Estimates, from a fitted model

Each compound, then its ML-estimated band gap energy [electron volts]
GaCu0.9Ba0.1O2 is 2.48
CsTi0.33W1.67O6 is 3.32
Cs0.35Rb0.65CuBr3 is 1.70
Cs3Sb1.65Bi0.35Cl9 is 2.84
KSn2Br5 is 3.15
CdS4SnSr is 2.63
Li8Ge0.05Si0.95O6 is 6.60
BLa7O17P2 is 5.61
As3LaRb4S7 is 2.48
AgPrS2 is 2.07
Cu2HgO4 is 1.47
rhombohedral K0.1Na1.9SrGeS4 (space group No. 161) is 3.81
CdCu2Sn0.99Ge0.01Se4 is 0.95
Ag2BaO4Si is 2.67
AlCl6NaRb2 is 6.98
rhombohedral Gd4O6S6Si3 (space group No. 148) is 3.79
KLa(MoO4)2 is 4.01
CuP15 is 1.34
B5C3N is 2.48
BaO6TaV is 2.79
Gd0.882Dy0.098Sb0.81Te1.21 is 0.39
Zr(SnO2)2 (space group P42/mbc) is 2.34
KHgSb0.2Te0.8 is 0.92
Cs1.4Rb0.6CdS2O6 is 5.10
Cs2BaSb2Se11 is 1.68
AgCdDySe3 is 1.76
CsAg1.6Cu0.4TeS6 is 1.83
BaAl1.34Ga0.66O4 is 5.85
La2MoN4 is 1.87
Ca4O21S6V2 is 2.87
K1.88Cs0.12TeI6 is 1.41
BiNbRu is 0.68